Q: What does ML-r2SCAN+rVV10 give for YN(100) [Fm3̄m] with an InN(101̄0) [P6₃mc] overlayer?
A: The shortest interfacial contact distance is 2.3 Å.

Task: estimate the ML-r²SCAN result for BiPt₄BaAs₂ (space group P4/mmm).
Answer: Fermi-level density of states 0.55 per eV per atom